Surrogate-model predictions (not calculations):

Formula, Space group, Functional, Imaginary relative permittivity (2nk) at 633 nm
HfGaGe, P4/nmm, ML-DFT-r2SCAN, 17.8
La₃PtB₇, Cmcm, ML-DFT-r2SCAN, 14.5
Mg₂Co₅GaSi₂, P4/mbm, ML-DFT-r2SCAN, 17.0
Nb₃Ni₁₂Sn, P4/mmm, ML-DFT-r2SCAN, 37.5
Zr2Ta2Ni, I4/mmm, ML-DFT-r2SCAN, 23.8
FeNiP₄, I4/mcm, ML-DFT-r2SCAN, 17.5
Zr₅CoPb₃, P6₃/mcm, ML-DFT-r2SCAN, 20.3
LaPt₂Cu, P4/mmm, ML-DFT-r2SCAN, 22.3
HfNb3Ge2N2, P3m1, ML-DFT-r2SCAN, 22.3
VRh2Pd, P4/mmm, ML-DFT-r2SCAN, 49.0
MnPt₁₂Sn₃, P4/mmm, ML-DFT-r2SCAN, 37.7
FePdOSe, P4/nmm, ML-DFT-r2SCAN, 8.6
YB₂C₂, P4/mbm, ML-DFT-r2SCAN, 4.7
Mg₆CrRh₅, Immm, ML-DFT-r2SCAN, 17.9
AgGeTeSe, P4mm, ML-r2SCAN+rVV10, 6.5
CaPd₄RhSn₂, R3̄m, ML-DFT-r2SCAN, 15.7
Y₄Cu₉Zn₁₃, P6̄m2, ML-DFT-r2SCAN, 11.3
Cu2NiTe3, P21/m, ML-r2SCAN+rVV10, 8.2
Y₈Sb₃TeS₄, R3̄m, ML-DFT-r2SCAN, 5.9
SrAuZn, C2/m, ML-DFT-r2SCAN, 15.1
PrRuSb₂, P4/nmm, ML-DFT-r2SCAN, 16.2
HfNbFe₄Sn₂, P4/mmm, ML-DFT-r2SCAN, 19.5
Ti₂PdCu, P4/mmm, ML-DFT-r2SCAN, 13.0
CuCo₂PtTe₆, P3̄1m, ML-DFT-r2SCAN, 21.4
NbAl₁₃, C2/m, ML-DFT-r2SCAN, 39.4
Ti2CrIr, Fm-3m, ML-DFT-r2SCAN, 31.1
Mn₄InZn, C2/m, ML-DFT-r2SCAN, 17.1
Ba₃Ga₄Si₄, C2/m, ML-DFT-r2SCAN, 16.0
La3RuSi3, P21/c, ML-DFT-r2SCAN, 17.7
Cr, Amm2, ML-DFT-r2SCAN, 27.7
CuIn₂GaSn₂, P1̄, ML-DFT-r2SCAN, 28.5
RhZrSb₂, R3̄m, ML-r2SCAN+rVV10, 17.5